Machine-learning estimates, not calculations

- cubic Cr (110)/trigonal Sb$_2$Te (0001) interface: estimated r²SCAN+rVV10 work of separation 1.78 J/m²
- hexagonal FeSn (10-10)/orthorhombic Cr$_3$C (001) interface: estimated r²SCAN+rVV10 work of separation 3.79 J/m²
- Pnnm Pd2B(101) on Pmc21 AlGaN2(100) [wurtzite (11-20)]: estimated r²SCAN+rVV10 (remark: this method failed a lab check: work of separation) work of separation 2.14 J/m²
- hexagonal Zn (0001)/trigonal BaSb$_2$O$_6$ (10-12) interface: estimated r²SCAN+rVV10 (remark: this method failed a lab check: work of separation) work of separation 1.25 J/m²